Machine-learning estimates, not calculations

Ca(001)/NiGe(210) (MnP type) | ML-estimated r2SCAN+rVV10 (remark: this method has passed no lab check, and failed one on pairs that react) | work of separation: 2.25 J/m²
P63/mmc Zr(0001) with a Pbam Y4C5(110) overlayer | ML-estimated r2SCAN+rVV10 | work of separation: 2.94 J/m²
Pm-3m ScAl3(100) with a Pm-3m TaIr3(100) overlayer | ML-estimated r2SCAN+rVV10 | work of separation: 6.59 J/m²
P63mc CdSe(10-10) on C2/c SrGeO3(10-1) | ML-estimated r2SCAN+rVV10 | work of separation: 0.53 J/m²
Fe(110) on MoSi2(101) (molybdenum disilicide structure) | ML-estimated r2SCAN+rVV10 (remark: this method has passed no lab check, and failed one on pairs that react) | work of separation: 4.13 J/m²
Cmcm SnSe(111) on R-3m CuRhO2(01-12) | ML-estimated r2SCAN+rVV10 | work of separation: 1.38 J/m²
I-42d CdGeAs2(101) with a F-43m AlSb(110) overlayer | ML-estimated r2SCAN+rVV10 | work of separation: 0.78 J/m²
Fm-3m Au(111) with a C2/m Nb2Se(001) overlayer | ML-estimated r2SCAN+rVV10 | work of separation: 1.41 J/m²